Q: What does an ML model of a dielectric-dependent hybrid with spin–orbit coupling give for the Ag0.5Na0.5NbO3/YScO3 heterojunction, pseudomorphic on KTa0.25Nb0.75O3(001) (remark: this method failed a lab check)?
A: The conduction band offset of YScO3 with respect to Na0.5Ag0.5NbO3 is 3.43 eV.

Task: estimate the ML model of the study of a defect (r2SCAN, against HSE06's band edges) result for interstitial O in Fe2Tc3O5 (Pnma) (remark: further charges may be stable).
Answer: defect formation enthalpy at mid-gap E_F under the growth conditions most favourable to the defect 1.77 eV

Task: estimate the ML-r2SCAN+rVV10 result for the orthorhombic Cu2ZnSiS4(010)/orthorhombic GdScO3(110) interface (remark: this method failed a lab check).
Answer: work of separation 0.90 J/m2

Task: estimate the ML-r2SCAN+rVV10 result for the chromium selenide Cr5Se8 (C2/m).
Answer: B_0 59 GPa

Q: What does ML-r2SCAN give for the Zr-Al-Pd compound ZrAlPd (P4/nmm)?
A: The Drude plasma energy ħΩ_p is 4.40 eV.

Q: What does ML-r2SCAN give for amorphous Zr56Bi35Y9 oxide (remark: a learned potential made the glass)?
A: The ε(0) is 24.8.

Task: estimate the ML-r2SCAN result for a neutral Be vacancy (VBe) in ordered BeSe0.5S0.5 (R3m) (Be-rich).
Answer: formation energy E_f 4.20 eV

Task: estimate the ML-r2SCAN+rVV10 with HSE06 band edges result for S on Ge's site in Ge3Te2S (Cc) (remark: further charges may be stable).
Answer: (+/0) charge transition level above the VBM 0.01 eV

Q: What does ML-r2SCAN+rVV10, averaged at 300 K give for MgBeO2 (I-42d)?
A: The avg. m_h* is 2.27 m_e.

Task: estimate the ML-r2SCAN+rVV10 with HSE06 band edges result for monolayer GaS in contact with Ru(10-10) (remark: this method failed a lab check).
Answer: n-type barrier height 0.90 eV

Task: estimate the ML model of a learned potential result for a-Si0.58Al0.34Ti0.08O1.177N0.435.
Answer: density 2.72 g/cc

Q: What does an ML model of a learned potential give for amorphous Ge23Si13Se64?
A: The density is 3.74 g/cc.

Q: What does ML-r2SCAN give for K4Hf5O12 (P-3m1)?
A: The ΔE_f is -3.24 eV/atom.

Task: estimate the ML-r2SCAN+rVV10 result for FrCsRbYCl6 (Fm-3m).
Answer: predicted energy gap 5.59 eV

Task: estimate the ML-r2SCAN result for La4CoSn8 (Pmm2).
Answer: B_0 57 GPa

Q: What does ML-r2SCAN give for the Ba-Mg-Ga compound BaMg3Ga (P21/m)?
A: The Drude plasma energy ħΩ_p is 2.97 eV.

Task: estimate the ML-r2SCAN+rVV10 result for the (0001) surface plane of As8Te (P-3m1).
Answer: surface energy 0.19 J/m2

Q: What does an ML model of the study of adsorption in HSE06 (starting from r2SCAN+rVV10's structures) give for the (001) surface plane of ruthenium gallium germanide Ru3GaGe2 (Pnma)?
A: The DFT-HSE06 adsorption energy of atomic hydrogen is -0.57 eV.

Task: estimate the ML-HSE06 result for BaAs8O12(AsF6) (Pmmm) (remark: without LO-TO splitting).
Answer: top zone-centre optical mode 867 cm⁻¹

Task: estimate the ML-r2SCAN+U result for SrMgScMn2AsO10 (P4/nmm).
Answer: ΔE_f -2.43 eV/atom

Task: estimate the ML-r2SCAN result for IrSi3 on amorphous HfO2 (remark: a learned potential made the glass).
Answer: W_sep (unrelaxed) 2.16 J/m2

Q: What does ML-HSE06 with spin–orbit coupling give for the In0.1875Ga0.8125As0.0625Sb0.9375/In0.0625Ga0.9375As0.3125Sb0.6875 heterojunction, pseudomorphic on InP(001) (remark: this method failed a lab check)?
A: The valence band offset of In0.1875Ga0.8125As0.0625Sb0.9375 with respect to In0.0625Ga0.9375As0.3125Sb0.6875 is 0.27 eV.

Task: estimate the ML-r2SCAN result for the (101) surface plane of Sr-Ca-Zn-Ni compound Sr2CaZn6Ni6 (P4).
Answer: work function 2.97 eV

Q: What does ML-r2SCAN give for the (20-21) surface plane of zinc silicide ZnSi2 (P63/mmc)?
A: The surface energy is 0.59 J/m2.